ZrLa₂N₂S₂(110) surface (space group No. 139) was studied in ML-r2SCAN, where its ionization potential equals 4.7 eV.
Within ML-r²SCAN+rVV10, Zr₂Mg₃O₇(010) surface (space group No. 63) is found to have an ionization potential of 6.3 eV.